ML-r2SCAN meta-GGA predicts that Rb₃InS₃ (C2/c, No. 15) has a modulus of rigidity of 7.3 GPa.

ML-r²SCAN+rVV10 gives Sn₂SeS₃ (P1̄, No. 2) a me* of 0.44 m₀.

ML-r2SCAN meta-GGA predicts that Sr₁₃CaInSn₄N₄ (I4/mmm, No. 139) has a modulus of rigidity of 32.6 GPa.

ML-r2SCAN meta-GGA predicts that CaTa2O6 (P321) (at 300 K) has a lattice contribution to thermal conductivity in the isotopically pure limit of 4.7 W/(m·K).

ML-r²SCAN+rVV10 with HSE06 band edges predicts that Pt(100) (Fm3̄m) deposited on Sr₂PdO₃(001) (Immm) (remark: this method failed a lab check) has an n-type SBH of 0.73 eV.

ML-r²SCAN+rVV10 gives amorphous Si₂S₃ (remark: a learned potential made the glass) a material density of 2.05 g/cm^3.

ML-r2SCAN meta-GGA predicts that K4Cu3NiF16 (I4/mmm) has a modulus of rigidity of 22.6 GPa.

ML-r2SCAN meta-GGA predicts that crystalline Pt₃W on top of Al₂O₃, with 7 O/nm² at the interface (remark: a learned potential made the glass) has an ideal work of separation with unrelaxed surfaces of 1.91 J m⁻².

ML-r²SCAN+rVV10 predicts that Cs₂Rb₂BeAs₂ (C2, No. 5) has a me* of 0.29 m₀.

ML-r²SCAN with HSE06 band edges gives Se vacancy in AgAlSe2 (I-42d) (in the growth that favours it most) (remark: further charges may be stable) a formation energy with the Fermi level at midgap of 2.14 eV.

ML-r²SCAN+rVV10 gives a (011̄) slab of Ga₂CuPd₂O₈ (P1̄, No. 2) an ionization potential (IP) of 6.80 eV.

ML-r²SCAN with HSE06 band edges predicts that the VPd₂/F-terminated diamond(111) contact (remark: this method failed a lab check) has an n-type SBH of 0.67 eV.